# Properties predicted by machine learning for known or invented materials

Compound & Symmetry & Functional & Result \\
\hline
BCo$_{6}$Y$_{2}$ & #225 & ML-r2SCAN & hydrostatic bulk modulus 136 GPa \\
Sb$_{2}$Se$_{6}$Zn$_{2}$ & #12 & ML-r2SCAN+rVV10 & zero point energy 23 meV/atom \\